Estimates for ideal, clean interfaces

| compound | theory | remark | work of separation [J/m^2] |
|---|---|---|---|
| Ca(111) in contact with MnP-structured IrSi(011) | ML-r2SCAN+rVV10 | this method has passed no lab check, and failed one on pairs that react | 2.72 |